{"formula": "C28H26N4Te4", "sg": "P-1", "xc": "ML-r2SCAN+rVV10 shifted to the HSE06 gap", "direct absorption edge (α = 10 μm⁻¹) [eV]": 1.72}
{"formula": "ZnZrN2", "sg": "Pna21", "xc": "ML-r2SCAN shifted to the HSE06 gap", "direct absorption edge (α = 10 μm⁻¹) [eV]": 4.31}
{"formula": "NdEuGeS4", "sg": "P21/m", "xc": "ML-r2SCAN shifted to the HSE06 gap", "direct absorption edge (α = 10 μm⁻¹) [eV]": 2.11}
{"formula": "Cl6CsK5", "sg": "P-1", "xc": "ML-r2SCAN+rVV10 shifted to the HSE06 gap", "direct absorption edge (α = 10 μm⁻¹) [eV]": 7.29}
{"formula": "GaInNiO4", "sg": "Imma", "xc": "ML-r2SCAN+U shifted to the HSE06 gap", "direct absorption edge (α = 10 μm⁻¹) [eV]": 4.73}
{"formula": "Cr2LiO8Sc", "sg": "C2/c", "xc": "ML-r2SCAN shifted to the HSE06 gap", "direct absorption edge (α = 10 μm⁻¹) [eV]": 3.88}
{"formula": "Ni2O7PV", "sg": "Cm", "xc": "ML-r2SCAN+U shifted to the HSE06 gap", "direct absorption edge (α = 10 μm⁻¹) [eV]": 3.91}
{"formula": "Si4C4HF", "sg": "P3m1", "xc": "ML-r2SCAN shifted to the HSE06 gap", "direct absorption edge (α = 10 μm⁻¹) [eV]": 4.78}
{"formula": "BaGa2S2Se2", "sg": "Cccm", "xc": "ML-r2SCAN+rVV10 shifted to the HSE06 gap", "direct absorption edge (α = 10 μm⁻¹) [eV]": 4.27}
{"formula": "AlO8RbTi3", "sg": "P-1", "xc": "ML-r2SCAN shifted to the HSE06 gap", "direct absorption edge (α = 10 μm⁻¹) [eV]": 4.99}
{"formula": "Hf2TiNi4Sb4", "sg": "I-42m", "xc": "ML-r2SCAN shifted to the HSE06 gap", "direct absorption edge (α = 10 μm⁻¹) [eV]": 1.59}
{"formula": "BiHgTe5Tl2Y", "sg": "R-3m", "xc": "ML-r2SCAN+rVV10 shifted to the HSE06 gap", "direct absorption edge (α = 10 μm⁻¹) [eV]": 1.74}